Machine-learning estimates, not calculations

Task: estimate the ML-predicted r²SCAN+rVV10 result for a P4<sub>2</sub>/mnm TaO<sub>2</sub>(100)/Pbcn MgNb<sub>2</sub>O<sub>6</sub>(100) junction (remark: this method failed a lab check: work of separation).
Answer: work of separation 0.85 J/m2

Q: What does ML-predicted r²SCAN+rVV10 give for the Au(001)/V-terminated SrVO<sub>3</sub>(001) interface (remark: this method has passed no lab check, and failed one on pairs that react)?
A: The work of separation is 1.03 J/m2.

Q: What does ML-predicted r²SCAN+rVV10 give for cubic RbBr(110)/cubic Rb2PtCl6(110)?
A: The work of separation is 0.35 J/m2.

Task: estimate the ML-predicted r²SCAN+rVV10 result for an I4/mmm Bi<sub>2</sub>O<sub>2</sub>Te(101)/Fd-3m Ge(111) junction.
Answer: work of separation 1.06 J/m2

Task: estimate the ML-predicted r²SCAN+rVV10 result for a Fm-3m ThP(100)/P6/mmm YGa<sub>2</sub>(11-20) junction.
Answer: work of separation 1.61 J/m2

Task: estimate the ML-predicted r²SCAN+rVV10 result for a P6/mmm LaCu<sub>2</sub>(10-11)/Fm-3m TiC(100) junction.
Answer: work of separation 2.22 J/m2

Q: What does ML-predicted r²SCAN+rVV10 give for a P6<sub>3</sub>/mcm Ti<sub>5</sub>Si<sub>3</sub>(0001)/P-3m1 AgScSe<sub>2</sub>(10-10) junction (remark: this method failed a lab check: work of separation)?
A: The work of separation is 2.33 J/m2.

Q: What does ML-predicted r²SCAN+rVV10 give for an I4/mcm Mo<sub>2</sub>B(101)/P6<sub>3</sub>/mmc Ta<sub>3</sub>AlC<sub>2</sub>(0001) junction?
A: The work of separation is 5.48 J/m2.